Estimated by a model fitted to DFT

ML-HSE06 run on InGaZnO4 (P2/m), substitutional B on the Zn site as a nearest neighbour of a single O atom replacing In, an ordered alloy finished: energy gain upon B_Zn(+1) + O_In(-1) → B_Zn–O_In(0) = 0.84 eV
ML-estimated HSE06 run on zinc-blende AlAs (F-43m), extra, interstitial C atom next to interstitial H (remark: shallow levels aren't counted) finished: distance of the 0/-1 level below the conduction band = 1.04 eV
ML-estimated r2SCAN run on BeO (P63mc), interstitial P diffusion, wurtzite, charge -1 finished: long-range migration barrier = 1.62 eV
ML-HSE06 run on beta-Ga2O3 (C2/m), substitutional Y on the Ga site adjacent to an empty O lattice site (remark: shallow levels aren't counted) finished: energy of the +2/0 transition above the valence band top = 2.87 eV
surrogate HSE06 run on zinc-blende InP, Sc on In's site next to interstitial K finished: binding energy of the neutral pair = 0.08 eV
ML-r2SCAN run on 3C-SiC, interstitially diffusing Ti carrying total charge 0 finished: migration energy = 2.11 eV
ML-estimated HSE06 run on baddeleyite-type HfO2, Te at a site normally held by O as a nearest neighbour of Lu on the Hf sublattice finished: binding energy for all-neutral constituents = 1.97 eV
ML-predicted r2SCAN meta-GGA run on ordered zinc-blende SiGe, interstitial vanadium diffusion, +1 charge state finished: migration barrier = 1.11 eV
estimated HSE06 run on corundum (Al2O3), Sb on the Al site beside In in place of one Al atom finished: binding energy evaluated at mid-gap = 0.07 eV
estimated HSE06 run on 2H-WSe2, nearest-neighbour configuration of I substituting for Se and an interstitial Cr atom (remark: shallow levels aren't counted) finished: ε(+2/+1) referenced to the valence band edge = 0.84 eV
ML-HSE06 run on cubic BN, vacant N site beside substitutional Li on the B sublattice (remark: shallow levels aren't counted) finished: E(+2/+1) − E_VBM = 0.67 eV
ML-HSE06 run on hafnon, HfSiO4, B replacing a Si atom next to I replacing an O atom finished: binding energy (positive if they attract) (B_Si(+1) + I_O(+2) → B_Si–I_O(+3)) = 2.78 eV
estimated HSE06 run on zinc-blende GaSb, O on Sb's site next to P on Ga's site finished: binding energy (positive if they attract) (O_Sb(-1) + P_Ga(0) → O_Sb–P_Ga(-1)) = 1.13 eV
ML-estimated HSE06 run on diamond, Mg on C's site next to Mn on C's site finished: stabilization energy of the pair in Mg_C(0) + Mn_C(+1) → Mg_C–Mn_C(+1) = 5.46 eV
ML-predicted HSE06 run on silicon, F on Si's site next to interstitial Cu (remark: shallow levels aren't counted) finished: 0/-1 level relative to the VBM = 1.02 eV
ML-predicted HSE06 run on In0.5Ga0.5As, with In and Ga in alternate (001) planes (the real alloy is mostly random), O on As's site next to interstitial Ga finished: reaction energy gain for O_As(+1) + Ga_i(+1) + 2 e⁻ → O_As–Ga_i(0) = 0.93 eV
estimated r2SCAN run on HfZrO4 (Pc), Se(i)(+6), ordered ferroelectric finished: diffusion barrier = 2.54 eV
ML-estimated HSE06 run on cubic Sc2O3, Br on O's site next to interstitial N finished: binding energy in the neutral charge state = 3.02 eV
ML-r2SCAN run on zinc-blende ZnSe, Zr interstitial, q = +4 finished: kinetic barrier to long-range diffusion = 1.65 eV
surrogate HSE06 run on wurtzite ZnO, F_O-N_O complex (remark: shallow levels aren't counted) finished: thermodynamic +1/0 level above the valence band = 0.9 eV
estimated HSE06 run on hexagonal La2O3 (P-3m1), O_i defect and substitutional W on the La site side by side (remark: shallow levels aren't counted) finished: transition level above valence band (-2/-3) = 4.75 eV
ML-predicted HSE06 run on rhombohedral LaAlO3 (R-3c), interstitial Cl atom next to In at a site normally held by La finished: binding energy (positive if they attract) (In_La(0) + Cl_i(+2) → In_La–Cl_i(+2)) = 0.74 eV
surrogate r2SCAN run on TiSi2 (Fddd), Zn hopping via vacancies, C54, on Si's site, paired with a vacancy of Si finished: migration barrier = 1.09 eV
ML-estimated HSE06 run on α-quartz SiO2 (P3221), Na on Si's site next to interstitial Li finished: binding energy (positive if they attract) (between neutral defects) = 7.71 eV